Rough figures, taken from calculations and perturbed at random

crystal, system, theory, remark, result
monoclinic HfO2, complex of Lu at a Hf site and a S atom occupying an O site, approximate HSE06, a level of Lu_Hf–S_O may be missing, ε(+3/+1) above the valence band maximum 1.55 eV
4H-SiC, Mg on Si's site next to Sc on Si's site, approximate HSE06, -, thermodynamic +1/0 level above the valence band 0.22 eV